Rough figures, taken from calculations and perturbed at random

According to approximate HSE06, Al migration by the vacancy mechanism in MgO (Fm-3m) (rock-salt, on Mg's site, paired with a vacancy of Mg, charge -1) has a rate-limiting migration barrier (in all three dimensions) of 2.18 eV.
According to approximate r2SCAN, S migration by the interstitial mechanism in LaAlO3 (R-3c) (rhombohedral, charge +2) has a rate-limiting migration barrier (along [1 2 -1]) of 1.85 eV.
According to approximate r2SCAN, mobile interstitial Sb carrying total charge -1 in BN (hexagonal) (remark: The lowest form's or the saddle's largest moves, in the smaller cell and then in HSE06, add up to over 0.8 Å, so HSE06's value is less sure) has a diffusion barrier (within the (0 0 1) plane) of 0.38 eV.
According to approximate r2SCAN, Ge(i) carrying total charge +4 in wurtzite GaN (remark: In r2SCAN a form with the displaced host atom further from the guest, or the host further rearranged, lies up to 0.5 eV below the lowest compact form) has a kinetic barrier to long-range diffusion (within the (0 0 1) plane) of 1.87 eV.